Properties predicted by machine learning (not simulated directly)

ML-r2SCAN+rVV10 run on Bi(0001) on La2SiO5(100) (X1 oxyorthosilicate structure) finished: equilibrium interfacial distance d0 = 2.82 Å
ML-r2SCAN+rVV10 run on β-YF3-type YF3 (001)/Bi (0001) interface finished: equilibrium interfacial distance d0 = 2.53 Å
ML-r2SCAN+rVV10 run on CrB-type VB (111)/Pb (001) interface finished: equilibrium interfacial distance d0 = 2.14 Å
ML-r2SCAN+rVV10 run on W5Si3-type Mo5Si3 (101)/Ag (001) interface finished: equilibrium interfacial distance d0 = 1.90 Å
ML-r2SCAN+rVV10 run on TiO2-terminated cubic perovskite-type BaTiO3 (001)/Ru (0001) interface finished: equilibrium interfacial distance d0 = 2.02 Å
ML-r2SCAN+rVV10 run on FeSi-type CoSi (110)/Ir (111) interface finished: equilibrium interfacial distance d0 = 1.65 Å
ML-r2SCAN+rVV10 run on W-terminated CuAl2-type W2B (001)/Cr (110) interface finished: equilibrium interfacial distance d0 = 2.23 Å
ML-r2SCAN+rVV10 run on MoN-terminated δ-MoN-type MoN (11−20)/K (110) interface finished: equilibrium interfacial distance d0 = 2.51 Å
ML-r2SCAN+rVV10 run on TiSi2 (010) (C54 type)/W (110) interface finished: equilibrium interfacial distance d0 = 1.85 Å
ML-r2SCAN+rVV10 run on La-terminated X1 oxyorthosilicate-type La2SiO5 (010)/Pt3Sn (111) interface finished: equilibrium interfacial distance d0 = 2.26 Å
ML-r2SCAN+rVV10 run on Rh(001) on Mo-ended MoC(0001) (tungsten carbide structure) finished: equilibrium interfacial distance d0 = 2.11 Å
ML-r2SCAN+rVV10 run on La(001) on HfC(110) (rock salt structure) finished: equilibrium interfacial distance d0 = 2.10 Å
ML-r2SCAN+rVV10 run on thortveitite-type Y2Si2O7 (110)/Cu (001) interface finished: equilibrium interfacial distance d0 = 2.08 Å
ML-r2SCAN+rVV10 run on anti-rutile-type Ti2N (110)/Au (111) interface finished: equilibrium interfacial distance d0 = 1.72 Å
ML-r2SCAN+rVV10 run on α-MoB-type MoB (112)/Zn (0001) interface finished: equilibrium interfacial distance d0 = 1.89 Å
ML-r2SCAN+rVV10 run on Ir(001) on MoSi2(001) (molybdenum disilicide structure) finished: equilibrium interfacial distance d0 = 1.71 Å
ML-r2SCAN+rVV10 run on TiO2 (110) (rutile type)/K (110) interface finished: equilibrium interfacial distance d0 = 1.47 Å
ML-r2SCAN+rVV10 run on TiAl-terminated antiperovskite-type Ti3AlC (001)/Ti (0001) interface finished: equilibrium interfacial distance d0 = 2.24 Å
ML-r2SCAN+rVV10 run on matlockite-type LaOBr (001)/Ga (010) interface finished: equilibrium interfacial distance d0 = 3.37 Å
ML-r2SCAN+rVV10 run on Pd-terminated delafossite-type PdCoO2 (0001)/CuAu (101) interface finished: equilibrium interfacial distance d0 = 2.24 Å
ML-r2SCAN+rVV10 run on cubic perovskite-type KTaO3 (110)/K (110) interface finished: equilibrium interfacial distance d0 = 1.42 Å
ML-r2SCAN+rVV10 run on Fe2P-type Pd2Si (0001)/Mg (0001) interface finished: equilibrium interfacial distance d0 = 1.93 Å
ML-r2SCAN+rVV10 run on TiO2 (101) (rutile type)/K (110) interface finished: equilibrium interfacial distance d0 = 1.81 Å
ML-r2SCAN+rVV10 run on N-terminated ε-Fe2N-type Ta2N (−12−11)/Bi (0001) interface finished: equilibrium interfacial distance d0 = 1.53 Å